Calculated results with some random noise added

Formula & Space group & System & Theory & Remark & Result \\
\hline
monoclinic HfO2 & P21/c & Si on Hf's site next to interstitial Li & approximate HSE06 & - & binding energy (positive if they attract) (Si_Hf(0) + Li_i(+1) → Si_Hf–Li_i(+1)) 0.81 eV \\
4H-SiC & P63mc & interstitial N next to interstitial O & approximate HSE06 & N_i–O_i can rearrange into a lower defect; at or just beyond a band edge in HSE06 & transition level above valence band (-1/-3) 3.32 eV \\
sapphire (Al$_2$O$_3$) & - & La substitutional on Al complexed with Cu at an interstitial site & approximate HSE06 & the host may rearrange around La_Al–Cu_i(-1); the host may rearrange around Cu_i(-1) & binding energy (positive if they attract) (Fermi level at the conduction band's bottom) 0.51 eV \\
wurtzite AlN & P63mc & Be on Al's site next to S on N's site & approximate HSE06 & at or just beyond a band edge in HSE06 & transition level above valence band (0/-1) 5.58 eV \\